# Learned estimates of DFT results (not simulated directly)

ML-r2SCAN predicts that Ni₃B on top of AlN(000-1) has an interfacial energy γ of 2.38 J/m^2.
ML-r2SCAN gives ZrRuSi on ZnO(000-1) an interfacial energy γ of -2.55 J/m^2.
ML-r2SCAN predicts that Mg5Ga2 on BP(110) has an interfacial energy γ of 1.22 J/m^2.
ML-r2SCAN predicts that HfSn on Si(001) has an interfacial energy γ of 0.52 J/m^2.
ML-r2SCAN gives CuGa₂ on top of H-terminated diamond(100) an interfacial energy γ of 0.91 J/m^2.
ML-r2SCAN gives LaNi₃ on top of Ge(100) an interfacial energy γ of -0.93 J/m^2.
ML-r2SCAN predicts that Nb₃Pb on top of ZnO(10-10) has an interfacial energy γ of 0.09 J/m^2.
ML-r2SCAN gives La₂Ni₃ on top of c-BN(001) an interfacial energy γ of 2.81 J/m^2.
ML-r2SCAN predicts that Pd₃Sn on top of Ge(110) has an interfacial energy γ of 0.28 J/m^2.
ML-r2SCAN predicts that TiSi on top of SiGe(110) has an interfacial energy γ of 1.42 J/m^2.
ML-r2SCAN predicts that ReSi on Ga2AsSb(001) has an interfacial energy γ of 1.49 J/m^2.
ML-r2SCAN predicts that Pd₂Ge on top of BP(110) has an interfacial energy γ of 1.83 J/m^2.
ML-r2SCAN predicts that Ta₃Au on top of c-BN(001) has an interfacial energy γ of 3.35 J/m^2.
ML-r2SCAN predicts that CoSn₂ on top of BAs(001) has an interfacial energy γ of 0.66 J/m^2.
ML-r2SCAN predicts that ZrIr2 on In2AsP(110) has an interfacial energy γ of 0.67 J/m^2.
ML-r2SCAN gives Pt₂Sn₃ on top of InAlAs₂(001) an interfacial energy γ of 0.76 J/m^2.